Surrogate-model predictions

[estimated HSE06] θ-Al2O3, N_O substitutional defect next to one Ga atom in place of a host Al atom: pair binding energy (Ga_Al(0) + N_O(-1) → Ga_Al–N_O(-1)) = 0.17 eV
[estimated HSE06] 4H-SiC, substitutional Al on the C sublattice paired with an O_i interstitial: binding energy (positive if they attract) (Al_C(-1) + O_i(0) → Al_C–O_i(-1)) = 0.66 eV
[estimated HSE06] monoclinic ZrO2, yttrium at a zirconium site paired with a missing zirconium atom: binding energy (positive if they attract) (Y_Zr(-1) + v_Zr(-2) → Y_Zr–v_Zr(-3)) = 0.07 eV
[estimated HSE06] β-Ga2O3, vacancy on the O sublattice and the P-on-Ga substitution side by side: binding energy (positive if they attract) (P_Ga(+2) + v_O(0) → P_Ga–v_O(+2)) = 0.01 eV